Estimates, from a fitted model

For each compound: ML-estimated formation enthalpy [eV atom⁻¹]; ML-estimated room-temperature thermal conductivity [W/(m K)]; ML-estimated bulk modulus K [GPa]
Sb3S4 is -0.29 1.20 25.5
CrP2O6 is -2.42 5.7 53
TeSi3 (Pm-3m) is 0.02 19.9 56
SrSbI3S is -1.08 0.376 18.9
Y0.7Tb0.3O is -3.20 19.2 139
Hf6HCN9 is -1.49 4.77 202
EuSCl is -2.35 1.94 55
Bi2W2S9 is -0.44 1.52 30.9
TeY2 is -1.12 6.7 60
ordered K1.5Li0.5S is -1.38 2.69 24.7
NdZn13 is -0.21 35.4 85
Na2TiO3 is -2.68 2.85 65
YbGe3 is -0.45 18.7 75
ErTaS4 is -1.59 1.82 62
HCl2Tb is -2.03 2.92 35.1
SmOF is -4.18 4.87 131
Tl2MoO6 is -1.30 3.27 124
Cr3Hg2W2N2O22 is -1.27 1.14 33.2
ZrFe3 is -0.19 16.2 138
LaPt1.38Si0.62 is -1.14 9.2 122
SbI2 is -0.23 0.74 15.0
AuI3 is -0.06 0.71 13.0
Ho5Sb3 is -1.10 6.2 70
Mn3Ni5 is -0.16 40.0 146
Sb2Te6O21 (#2) is -1.16 3.62 58
GeOs3 is 0.13 11.9 315
RbC3 is 0.12 8.1 23.9
CaP (P-62m) is -1.23 4.10 58
Y0.97La0.03N0.94 is -1.91 8.9 170
YO3 is -2.52 3.81 130
Cl2H6O11Pb is -0.61 0.90 23.3
RbYH2CO5 (#74) is -2.18 1.15 46.6